(11$\bar{1}$) Ga$_{23}$Ge$_{28}$ surface [Cm] by ML-r2SCAN+rVV10 => surface energy 1.03 J m-2